Machine-learning estimates for materials that may not exist (not simulated directly).

crystal	symmetry	system	theory	remark	result
Ba2Hf7O16(10-11)	R-3	-	an ML model of the study of adsorption in HSE06+D4 (starting from r2SCAN's structures)	-	adsorption energy of F by HSE06+D4 0.81 eV
1L MoSi2N4/Td-MoTe2 interface	-	-	ML-r2SCAN+rVV10	-	unrelaxed work of separation 0.27 J/m²
amorphous Si-Mg-O-N (cation ratio Si:Mg = 71:29, N/(N+O) = 0.28)	-	-	an ML model of a learned potential	-	density 2.66 g/cm³
IrFe2Ni8	C2/m	-	ML-r2SCAN meta-GGA	-	plasma frequency 4.34 eV
LaH2 on a diamond (100) substrate	-	-	ML-r2SCAN with HSE06 band edges	this method failed a lab check	electron barrier 4.27 eV
K2LiYF6	Fm-3m	-	ML-r2SCAN meta-GGA	-	hole mass 4.6 m_e
LiIn2AsSe2	I-4m2	-	ML-r2SCAN+rVV10	-	shear modulus 18.3 GPa
La2NiSnS6	P2_1/c	-	ML-r2SCAN+rVV10	-	estimated band gap 0.96 eV
Z phase (CrNbN)	-	(1 0 2)-oriented surface	ML-r2SCAN meta-GGA	-	surface energy 2.31 J/m2
CrCa8Y7O16(O2)8	Cm	-	ML-r2SCAN meta-GGA	-	estimated band gap 1.05 eV
Hf6Be10Sn4Te3Se2	P-6m2	-	ML-r2SCAN meta-GGA	-	estimated band gap 0.00 eV
SrCdBa2S4	I-42m	-	ML-r2SCAN meta-GGA	-	mean lattice thermal conductivity with one isotope of each element at 300 K by the Boltzmann equation in r2SCAN 1.70 W/(m K)
KErU2O8(0 0 1)	C2/c	from the bulk band edges	ML-r2SCAN meta-GGA	4f levels left out	ionization potential 5.85 eV
C16H10FNO2	P-1	-	ML-r2SCAN+rVV10	-	electron effective mass 6.6 m_e
1T'-MoTe2 (001)/CsBr (110) contact	-	-	ML-r2SCAN+rVV10 with HSE06 band edges	this method failed a lab check	electron barrier 3.95 eV
KNiVO4	R-3	-	ML-r2SCAN+U	-	estimated band gap 3.30 eV